Estimated by a model fitted to DFT

Within ML-predicted r2SCAN+rVV10, a VB2(10-11)/CoPt(101) stack is found to have a work of separation of 3.6 J/m².